a-(Ga<sub>2</sub>O<sub>3</sub>)<sub>0.67</sub>(ZnO)<sub>0.214</sub>(Y<sub>2</sub>O<sub>3</sub>)<sub>0.071</sub>(In<sub>2</sub>O<sub>3</sub>)<sub>0.045</sub> | ML-DFT (r2SCAN) (remark: a learned potential made the glass) | static dielectric constant: 12.3